compound	functional	remark	electron barrier [eV]
a-Hf$_{0.5}$Mg$_{0.5}$O$_{0.91}$N$_{0.39}$/GaN interface	ML-r2SCAN with hybrid band edges	a learned potential made the glass; this method failed a lab check	1.1